Estimates from a network trained on simulations for materials that may not exist (not simulated directly).

crystal	symmetry	method	result
Mg₄Ta₂S₉	P3̄c1	ML-r2SCAN, quasi-harmonic to first order	αV/3 at 300 K (r2SCAN) 11 10⁻⁶/K
NaLiTa₂S₄	P3̄m1	ML-r2SCAN+rVV10	elastic shear modulus 62 GPa